Machine-learning estimates, not calculations

[ML-predicted r2SCAN+rVV10] tetragonal Gd2BiO2(001) deposited on tetragonal CoPt(001): W_sep = 3.64 J/m²
[ML-predicted r2SCAN+rVV10] tetragonal TaO2(101) deposited on TiSi2(001) (Fddd): W_sep = 2.67 J/m²
[ML-predicted r2SCAN+rVV10] cubic Al(100) deposited on cubic CeO2(110) (remark: this method failed a lab check: work of separation): W_sep = 1.45 J/m²
[ML-predicted r2SCAN+rVV10] Fm-3m Rb2O(111) on F-43m GaAs(111)A: W_sep = 0.46 J/m²
[ML-predicted r2SCAN+rVV10] Pnma Nb2C(201) on Cmce LaOS(110) (remark: this method failed a lab check: work of separation): W_sep = 2.93 J/m²
[ML-predicted r2SCAN+rVV10] Fm-3m Rh(111) on Pm-3m TlCl(100) (remark: this method failed a lab check: work of separation): W_sep = 0.78 J/m²
[ML-predicted r2SCAN+rVV10] hexagonal Nd(0001) deposited on rhombohedral BiI3(0001) (remark: this method failed a lab check: work of separation): W_sep = 1.33 J/m²
[ML-predicted r2SCAN+rVV10] cubic Cu(110) deposited on cubic PbTe(100) (remark: this method failed a lab check: work of separation): W_sep = 1.36 J/m²
[ML-predicted r2SCAN+rVV10] tetragonal Y2BiO2(001) deposited on orthorhombic NiGe(011): W_sep = 2.38 J/m²
[ML-predicted r2SCAN+rVV10] monoclinic Te2O5(001) deposited on orthorhombic BaCO3(001): W_sep = 0.33 J/m²
[ML-predicted r2SCAN+rVV10] Ni(111)/GaN(11−20) stack (remark: this method failed its lab check): W_sep = 2.43 J/m²
[ML-predicted r2SCAN+rVV10] Ce(001)/Mo2N(101) stack (remark: this method has passed no lab check, and failed one on pairs that react): W_sep = 3.84 J/m²